Predictions of a model fitted to DFT for known or invented materials (not simulated directly).

According to ML-r²SCAN+rVV10, triclinic C₁₀H₁₀N₄OP (space group #2) has an electron effective mass of 5.7 m_e. According to ML-r²SCAN, cubic cesium molybdenum sulfide CsMoS₂ (space group #215) has an electron effective mass of 1.78 m_e. According to ML-r²SCAN, double perovskite InBa₂SbO₆ has an electron effective mass of 0.203 m_e. According to ML-r²SCAN, trigonal KYB₄H₁₆ (space group #164) has an electron effective mass of 1.68 m_e. At the ML-r²SCAN+rVV10 level, Mg2HgCdSe4 (space group Pmn21) shows an electron effective mass of 0.164 m_e. According to ML-r²SCAN, orthorhombic K₂ZrO₄ (space group #60) has an electron effective mass of 1.92 m_e. According to ML-r²SCAN+rVV10, triclinic Al₂TePbSeO₁₁ (space group #2) has an electron effective mass of 0.58 m_e. At the ML-r²SCAN+rVV10 level, tetragonal SnGeSe₄ (space group #112) shows an electron effective mass of 0.28 m_e. At the ML-r²SCAN+rVV10 level, monoclinic yttrium scandium oxide Y₇ScO₁₂ (space group #15) shows an electron effective mass of 0.66 m_e. According to ML-r²SCAN+rVV10, Tl3BiP3N3O9 (space group Immm) has an electron effective mass of 0.68 m_e. According to ML-r²SCAN+rVV10, monoclinic NaLaSe₂O₆ (space group #14) has an electron effective mass of 3.5 m_e. According to ML-r²SCAN, monoclinic silver zinc aluminum oxide AgZnAlO₃ (space group #4) has an electron effective mass of 0.39 m_e. According to ML-r²SCAN+rVV10, monoclinic potassium yttrium tin chloride KYSn₂Cl₈ (space group #10) has an electron effective mass of 1.03 m_e. At the ML-HSE06 with spin-orbit coupling where it matters, over all directions level, triclinic SnBeAg₂SeS₃ (space group #1) (carriers: electrons) shows an electron effective mass of 0.235 m_e. According to ML-r²SCAN+rVV10, orthorhombic Pb₆Sn₄Ag₅Pa₅S₂₅ (space group #36) has an electron effective mass of 12.1 m_e. At the ML-r²SCAN, without spin-orbit coupling, over all directions level, triclinic SrSeHF (space group #1) shows an electron effective mass of 0.41 m_e.